Surrogate-model predictions

{"compound": "2H-WS2", "system": "one Sb atom in place of a host W atom and an interstitial Cr atom on neighbouring sites", "method": "ML-estimated HSE06", "energy released by the reaction Sb_W(-1) + Cr_i(+2) → Sb_W–Cr_i(+1) [eV]": 1.03}
{"compound": "monoclinic HfO2", "system": "Nb occupying one Hf site and Cu on the Hf sublattice side by side", "method": "ML-predicted HSE06", "binding energy when E_F lies at the conduction band's bottom [eV]": -0.41}
{"compound": "diamond-cubic Ge", "system": "C on Ge's site next to interstitial Na", "method": "ML-predicted HSE06", "neutral binding energy [eV]": -0.13}
{"compound": "wurtzite GaN", "system": "complex of Fe replacing a Ga atom and interstitial Ga", "method": "estimated HSE06", "binding energy with the Fermi level at the conduction band's bottom [eV]": 1.95}